Estimates for ideal, clean interfaces

compound	theory	remark	result
P42/mnm TaO2(100) on P-3m1 TiTe2(0001)	ML-r2SCAN+rVV10	-	separation work 0.3 J m-2
Sr<sub>4</sub>As<sub>2</sub>O(001) with a LuN(100) overlayer	ML-r2SCAN+rVV10	-	separation work 0.6 J m-2
Zr<sub>3</sub>Ge(100) with a Th(100) overlayer	ML-r2SCAN+rVV10	-	separation work 2.6 J m-2
Zr<sub>2</sub>Se(010) with a V(110) overlayer	ML-r2SCAN+rVV10	-	separation work 3.5 J m-2
tetragonal MoO<sub>2</sub>(100) with a Ti<sub>3</sub>AlN(100) overlayer	ML-r2SCAN+rVV10	-	separation work 2.9 J m-2
Sb<sub>2</sub>Te<sub>3</sub>(0001) with a NaMgAs(001) overlayer	ML-r2SCAN+rVV10	-	separation work 0.3 J m-2
CsHgF<sub>3</sub>(100) with a V(100) overlayer	ML-r2SCAN+rVV10	this method failed a lab check: work of separation	separation work 4.3 J m-2
P4/nmm HfSiS(001) on Cmc21 MoP2(021)	ML-r2SCAN+rVV10	-	separation work 0.5 J m-2
Fm-3m ThGe(100) on Pm-3m Ti3InN(111)	ML-r2SCAN+rVV10	-	separation work 2.5 J m-2
FeNi(100) (P4/mmm) grown on Cu2ZnGeS4(110) (I-42m)	ML-r2SCAN+rVV10	this method failed a lab check: work of separation	separation work 1.9 J m-2
Pm-3m Ti3AlN(100) on Pm-3m BaMoO3(100)	ML-r2SCAN+rVV10	-	separation work 4.7 J m-2
Tl(10-10) with a TaRu(101) overlayer	ML-r2SCAN+rVV10	-	separation work 2 J m-2
Cu<sub>3</sub>Au(111) on top of Si-terminated Mo<sub>5</sub>Si<sub>3</sub>(110)	ML-r2SCAN+rVV10	this method has passed no lab check, and failed one on pairs that react	ideal work of separation (W<sub>sep</sub>) 2.7 J m-2
P63mc Ru7B3(0001) on P-3m1 PtSe2(0001)	ML-r2SCAN+rVV10	-	separation work 2.2 J m-2
Al(100) with a Ta<sub>2</sub>Ni(211) overlayer	ML-r2SCAN+rVV10	-	separation work 4.4 J m-2
β-Co(100) with an ErSb(100) overlayer	ML-r2SCAN+rVV10	-	separation work 2.3 J m-2